Estimated by a model fitted to DFT

Calculations on substitutional Ge neighboring a vanadium interstitial in diamond cubic Si in Fd3̄m with surrogate HSE06 yield an E_b for (Ge_Si–vanadiumᵢ)⁰ from Ge_Si⁰ + vanadiumᵢ⁰ (isolated defects minus complex) of 0.03 eV.